Estimated by a model fitted to DFT

YCo$_5$(11$\bar{2}$1) (P6/mmm) covered by TaN(11$\bar{2}$0) (P$\bar{6}$2m)
functional: surrogate r2SCAN+rVV10
work of separation per unit area: 3.09 J m-2

Cu(111) (Fm$\bar{3}$m) covered by Lu(10$\bar{1}$0) (P6$_3$/mmc)
functional: surrogate r2SCAN+rVV10
work of separation per unit area: 3.34 J m-2

KCl(110) (Fm$\bar{3}$m) covered by FeNi(100) (P4/mmm)
functional: surrogate r2SCAN+rVV10
remark: this method failed a lab check: work of separation
work of separation per unit area: 0.68 J m-2

F-43m SiGe(110) on Pnma GdScO3(001)
functional: surrogate r2SCAN+rVV10
work of separation per unit area: 1.99 J m-2

Fm-3m Au(100) on R-3m MoB2(01-12)
functional: surrogate r2SCAN+rVV10
work of separation per unit area: 2.93 J m-2

Hf(0001) (P6$_3$/mmc) covered by Mo$_3$B$_2$(100) (P4/mbm)
functional: surrogate r2SCAN+rVV10
work of separation per unit area: 4.89 J m-2

NaCl(100) (Fm$\bar{3}$m) covered by NiSi$_2$(110) (Fm$\bar{3}$m)
functional: surrogate r2SCAN+rVV10
remark: this method failed a lab check: work of separation
work of separation per unit area: 0.27 J m-2

YSF(0001) (P6$_3$/mmc) covered by PtTe$_2$(0001) (P$\bar{3}$m1)
functional: surrogate r2SCAN+rVV10
remark: this method failed a lab check: work of separation
work of separation per unit area: 0.38 J m-2

Im-3m V(111) on P63mc InN(0001)B
functional: surrogate r2SCAN+rVV10
remark: this method failed a lab check: work of separation
work of separation per unit area: 5.44 J m-2

B$_6$O(01$\bar{1}$2) (R$\bar{3}$m) covered by Er(10$\bar{1}$0) (P6$_3$/mmc)
functional: surrogate r2SCAN+rVV10
remark: this method failed a lab check: work of separation
work of separation per unit area: 4.04 J m-2

HfZrO$_4$(001) (P$\bar{1}$) [baddeleyite (001)] covered by GeAsSe(001) (Pnna)
functional: surrogate r2SCAN+rVV10
work of separation per unit area: 0.51 J m-2

KInTe$_2$(100) (I4/mcm) covered by NiGe(001) (Pnma)
functional: surrogate r2SCAN+rVV10
remark: this method failed a lab check: work of separation
work of separation per unit area: 0.65 J m-2

SnO$_2$(100) (P4$_2$/mnm) covered by V$_3$Si(100) (Pm$\bar{3}$n)
functional: surrogate r2SCAN+rVV10
remark: this method failed a lab check: work of separation
work of separation per unit area: 3.65 J m-2

Ir(111) (Fm$\bar{3}$m) covered by TaSi$_2$(10$\bar{1}$1) (P6$_4$22)
functional: surrogate r2SCAN+rVV10
work of separation per unit area: 4.82 J m-2

ZrS(001) (P4/nmm) covered by CoAl(100) (Pm$\bar{3}$m)
functional: surrogate r2SCAN+rVV10
work of separation per unit area: 3.06 J m-2

AlInP$_2$(112) (P$\bar{4}$m2) [zincblende (110)] covered by CoB(110) (Pnma)
functional: surrogate r2SCAN+rVV10
remark: this method failed a lab check: work of separation
work of separation per unit area: 2.92 J m-2

Fm-3m Co2MnGe(111) on Fm-3m Rb2PbCl6(111)
functional: surrogate r2SCAN+rVV10
remark: this method failed a lab check: work of separation
work of separation per unit area: 1.77 J m-2

Ra(100) (Im$\bar{3}$m) covered by Pb(100) (Fm$\bar{3}$m)
functional: surrogate r2SCAN+rVV10
work of separation per unit area: 1.18 J m-2

K$_2$SiF$_6$(111) (Fm$\bar{3}$m) covered by MgI$_2$(0001) (P$\bar{3}$m1)
functional: surrogate r2SCAN+rVV10
work of separation per unit area: 0.16 J m-2

ZnGa$_2$O$_4$(100) (Fd$\bar{3}$m) covered by Cr(100) (Im$\bar{3}$m)
functional: surrogate r2SCAN+rVV10
remark: this method failed a lab check: work of separation
work of separation per unit area: 3.21 J m-2

Si$_2$N$_2$O(100) (Cmc2$_1$) covered by MgB$_2$(10$\bar{1}$0) (P6/mmm)
functional: surrogate r2SCAN+rVV10
remark: this method failed a lab check: work of separation
work of separation per unit area: 2.68 J m-2

Pm-3m PrMg(100) on I4/mmm In(110)
functional: surrogate r2SCAN+rVV10
work of separation per unit area: 1.98 J m-2

ZrS(001) (P4/nmm) covered by MoGe$_2$(101) (Pnma)
functional: surrogate r2SCAN+rVV10
work of separation per unit area: 1.35 J m-2

ZrOS(110) (P2$_1$3) covered by CuAu$_3$(110) (Pm$\bar{3}$m)
functional: surrogate r2SCAN+rVV10
remark: this method failed a lab check: work of separation
work of separation per unit area: 1.28 J m-2